# Surrogate-model predictions for known or invented materials

ML-r2SCAN with hybrid band edges gives amorphous Hf0.6Ti0.4O1.22N0.52 on monolayer WSe2 (remark: a learned potential made the glass; this method failed a lab check) an electron barrier of 0.37 eV.
ML-r2SCAN with hybrid band edges gives GaN with an a-Si0.7Lu0.3Se1.13N0.48 overlayer (remark: a learned potential made the glass; this method failed a lab check) an electron barrier of 1.83 eV.
ML-r2SCAN with hybrid band edges predicts that GaN with an a-Tm0.6Si0.4O1.03N0.44 overlayer (remark: a learned potential made the glass; this method failed a lab check; 4f levels left out) has an electron barrier of 1.95 eV.
ML-r2SCAN with hybrid band edges predicts that GaN with an a-Ti0.9Y0.1O1.95 overlayer (remark: a learned potential made the glass; this method failed a lab check) has an electron barrier of 0.66 eV.
ML-r2SCAN with hybrid band edges gives SiGe3 with an a-P0.8In0.2O2.3 overlayer (remark: a learned potential made the glass; this method failed a lab check) an electron barrier of 3.19 eV.
ML-r2SCAN with hybrid band edges gives Si with an a-Ti0.6La0.4O1.54N0.17 overlayer (remark: a learned potential made the glass; this method failed a lab check) an electron barrier of 0.79 eV.
ML-r2SCAN with hybrid band edges gives 4H-SiC with an a-SnMgO3 overlayer (remark: a learned potential made the glass; this method failed a lab check) an electron barrier of -1.41 eV.
ML-r2SCAN with hybrid band edges gives 1L-MoSe2 with an a-Ti0.7Nb0.3O2.15 overlayer (remark: a learned potential made the glass; this method failed a lab check) an electron barrier of -0.02 eV.
ML-r2SCAN with hybrid band edges predicts that 1L-MoSe2 with an a-Dy0.8Hf0.2O1.6 overlayer (remark: a learned potential made the glass; this method failed a lab check; 4f levels left out) has an electron barrier of 2.90 eV.
ML-r2SCAN with hybrid band edges gives SiGe with an a-Sm2O3 overlayer (remark: a learned potential made the glass; this method failed a lab check; 4f levels left out) an electron barrier of 1.77 eV.
ML-r2SCAN with hybrid band edges gives GaN with an a-Sr0.5Si0.5O0.91N0.39 overlayer (remark: a learned potential made the glass; this method failed a lab check) an electron barrier of 1.97 eV.
ML-r2SCAN with hybrid band edges predicts that amorphous Sr0.7Nb0.3O1.45 on Si3Ge (remark: a learned potential made the glass; this method failed a lab check) has an electron barrier of 1.33 eV.
ML-r2SCAN with hybrid band edges predicts that 1L-MoS2 with an a-B0.9Al0.1O1.5 overlayer (remark: a learned potential made the glass; this method failed a lab check) has an electron barrier of 3.55 eV.
ML-r2SCAN with hybrid band edges predicts that 1L-MoTe2 with an a-Ge0.7Sc0.3O1.13N0.48 overlayer (remark: a learned potential made the glass; this method failed a lab check) has an electron barrier of 0.60 eV.
ML-r2SCAN with hybrid band edges predicts that 4H-SiC with an a-Mg0.5Ti0.5O1.29N0.14 overlayer (remark: a learned potential made the glass; this method failed a lab check) has an electron barrier of -0.34 eV.
ML-r2SCAN with hybrid band edges gives 1L-MoS2 with an a-Al0.8Hf0.2O1.6 overlayer (remark: a learned potential made the glass; this method failed a lab check) an electron barrier of 2.34 eV.
ML-r2SCAN with hybrid band edges gives GaN with an a-SrO0.61N0.26 overlayer (remark: a learned potential made the glass; this method failed a lab check) an electron barrier of 0.05 eV.
ML-r2SCAN with hybrid band edges predicts that GaN with an a-Ti0.8Hf0.2O2 overlayer (remark: a learned potential made the glass; this method failed a lab check) has an electron barrier of 0.73 eV.
ML-r2SCAN with hybrid band edges predicts that amorphous Ti0.8Ca0.2O1.8 on GaN (remark: a learned potential made the glass; this method failed a lab check) has an electron barrier of 0.86 eV.
ML-r2SCAN with hybrid band edges predicts that InP with an a-Ge0.9Zn0.1O1.9 overlayer (remark: a learned potential made the glass; this method failed a lab check) has an electron barrier of 1.34 eV.
ML-r2SCAN with hybrid band edges predicts that 4H-SiC with an a-Sc0.7Ga0.3O1.29N0.14 overlayer (remark: a learned potential made the glass; this method failed a lab check) has an electron barrier of 0.31 eV.
ML-r2SCAN with hybrid band edges gives 1L-MoTe2 with an a-Si0.9Al0.1O1.95 overlayer (remark: a learned potential made the glass; this method failed a lab check) an electron barrier of 2.33 eV.
ML-r2SCAN with hybrid band edges predicts that GaN with an a-Ta0.7La0.3O2.2 overlayer (remark: a learned potential made the glass; this method failed a lab check) has an electron barrier of 1.59 eV.
ML-r2SCAN with hybrid band edges gives amorphous Nb0.7Zr0.3O2.01P0.22 on monolayer WS2 (remark: a learned potential made the glass; this method failed a lab check) an electron barrier of 0.35 eV.
ML-r2SCAN with hybrid band edges predicts that amorphous Y0.9Ti0.1O0.94N0.4 on monolayer MoS2 (remark: a learned potential made the glass; this method failed a lab check) has an electron barrier of 2.66 eV.
ML-r2SCAN with hybrid band edges gives amorphous Sr0.8Pr0.2O0.8N0.2 on 4H-SiC (remark: a learned potential made the glass; this method failed a lab check; 4f levels left out) an electron barrier of -0.89 eV.
ML-r2SCAN with hybrid band edges gives GaN with an a-Th0.8Ba0.2O1.8 overlayer (remark: a learned potential made the glass; this method failed a lab check) an electron barrier of 1.86 eV.
ML-r2SCAN with hybrid band edges predicts that 4H-SiC with an a-Hf0.7Nd0.3O1.85 overlayer (remark: a learned potential made the glass; this method failed a lab check; 4f levels left out) has an electron barrier of 0.63 eV.
ML-r2SCAN with hybrid band edges gives amorphous Sc0.5Zr0.5O1.5N0.17 on InGaAs2 (remark: a learned potential made the glass; this method failed a lab check) an electron barrier of 2.33 eV.
ML-r2SCAN with hybrid band edges predicts that 4H-SiC with an a-Mg0.6Hf0.4O1.4 overlayer (remark: a learned potential made the glass; this method failed a lab check) has an electron barrier of 0.53 eV.
ML-r2SCAN with hybrid band edges predicts that 1L-WS2 with an a-Ru0.6B0.4O1.8 overlayer (remark: a learned potential made the glass; this method failed a lab check) has an electron barrier of 0.18 eV.
ML-r2SCAN with hybrid band edges predicts that 4H-SiC with an a-Ga2Be2O5 overlayer (remark: a learned potential made the glass; this method failed a lab check) has an electron barrier of -0.04 eV.